A fitted model's guesses for possibly hypothetical materials (not calculations).

When non-crystalline GeAsTeSe (atomic ratio Ge:As:Te:Se = 29:8:37:26) is calculated with ML-r2SCAN+rVV10 (remark: a learned potential made the glass), the formation energy is -0.03 eV atom⁻¹.